Machine-learning estimates, not calculations

We ran ML-estimated r2SCAN+rVV10 on the orthorhombic Sb₂Se₃(101)/rhombohedral Cs₂O(101̄4) interface and found that its work per unit area to separate the interface into two free surfaces is 0.46 J m-2. We ran ML-estimated r2SCAN+rVV10 on the cubic Co₂MnGa(100)/cubic ZrIr₃(100) interface and found that its work per unit area to separate the interface into two free surfaces is 6.6 J m-2. We ran ML-estimated r2SCAN+rVV10 on P42/mnm IrO2(100) on P4/mbm Ta3B2(110) and found that its work per unit area to separate the interface into two free surfaces is 5.78 J m-2. When the tetragonal CoGa₃(100)/cubic KCl(110) interface is calculated with ML-estimated r2SCAN+rVV10 (remark: this method failed a lab check: work of separation), the work per unit area to separate the interface into two free surfaces is 0.51 J m-2. When the fcc Pt(100)/monoclinic MoO₂(101̄) interface is calculated with ML-estimated r2SCAN+rVV10, the work per unit area to separate the interface into two free surfaces is 2.02 J m-2. We ran ML-estimated r2SCAN+rVV10 on the orthorhombic Ir₃Si₄(100)/monoclinic HfSe₃(101) interface (remark: this method failed a lab check: work of separation) and found that its work per unit area to separate the interface into two free surfaces is 1.4 J m-2. When F-43m ZnTe(110) on P42/mnm FeGa3(001) is calculated with ML-estimated r2SCAN+rVV10, the work per unit area to separate the interface into two free surfaces is 0.97 J m-2. We ran ML-estimated r2SCAN+rVV10 on the tetragonal Ta₂Se(001)/cubic LaRu₂(100) interface and found that its work per unit area to separate the interface into two free surfaces is 1.48 J m-2. We ran ML-estimated r2SCAN+rVV10 on the hexagonal Zn(101̄0)/cubic CoAl(110) interface and found that its work per unit area to separate the interface into two free surfaces is 2.59 J m-2. When P63/mmc Pr(0001) on P21/c Pt5Se4(001) is calculated with ML-estimated r2SCAN+rVV10, the work per unit area to separate the interface into two free surfaces is 2.85 J m-2. We ran ML-estimated r2SCAN+rVV10 on the CsCl-type NdHg(110)/hexagonal Mg(0001) interface and found that its work per unit area to separate the interface into two free surfaces is 1.47 J m-2. When the tetragonal TaP(103)/orthorhombic K₂S₃(100) interface is calculated with ML-estimated r2SCAN+rVV10 (remark: this method failed a lab check: work of separation), the work per unit area to separate the interface into two free surfaces is 0.91 J m-2. We ran ML-estimated r2SCAN+rVV10 on the tetragonal Ba₃TiS₅(001)/orthorhombic PtGeSe(100) interface and found that its work per unit area to separate the interface into two free surfaces is 1.06 J m-2. When P63/mmc Ti2AlN(0001) on P63/mmc Ta2GaC(0001) is calculated with ML-estimated r2SCAN+rVV10, the work per unit area to separate the interface into two free surfaces is 5.81 J m-2. When Zn(0001) on Si3N4(10−10) (α-silicon nitride structure) is calculated with ML-estimated r2SCAN+rVV10 (remark: this method failed its lab check), the reversible work per unit area to separate the interface into two free surfaces is 1.68 J m-2. We ran ML-estimated r2SCAN+rVV10 on the fcc Au(100)/bcc Ra(110) interface and found that its work per unit area to separate the interface into two free surfaces is 2.09 J m-2. When the bcc Li(100)/cubic TaIr₃(100) interface is calculated with ML-estimated r2SCAN+rVV10, the work per unit area to separate the interface into two free surfaces is 3.3 J m-2. When the fcc Pt(111)/hexagonal ZnS(0001)A [4H polytype] interface is calculated with ML-estimated r2SCAN+rVV10 (remark: this method failed a lab check: work of separation), the work per unit area to separate the interface into two free surfaces is 2.2 J m-2. When Pm-3m Ni3Ge(110) on Fm-3m ZrO2(110) is calculated with ML-estimated r2SCAN+rVV10 (remark: this method failed a lab check: work of separation), the work per unit area to separate the interface into two free surfaces is 2.87 J m-2. When Im-3m W(111) on Fdd2 Sr3As4(010) is calculated with ML-estimated r2SCAN+rVV10 (remark: this method failed a lab check: work of separation), the work per unit area to separate the interface into two free surfaces is 2.42 J m-2. We ran ML-estimated r2SCAN+rVV10 on the tetragonal Sr₂Nb₅O₉(001)/cubic AgSbF₆(100) interface (remark: this method failed a lab check: work of separation) and found that its work per unit area to separate the interface into two free surfaces is 2.89 J m-2. When the cubic ZrN(100)/ε-Cu₁₅Si₄(110) interface is calculated with ML-estimated r2SCAN+rVV10, the work per unit area to separate the interface into two free surfaces is 2.37 J m-2. We ran ML-estimated r2SCAN+rVV10 on Fd-3m LuIr2(100) on Pm-3m Pd3Sn(110) and found that its work per unit area to separate the interface into two free surfaces is 3.71 J m-2. We ran ML-estimated r2SCAN+rVV10 on the L12 VIr₃(111)/CsCl-type YbIn(110) interface and found that its work per unit area to separate the interface into two free surfaces is 3.33 J m-2.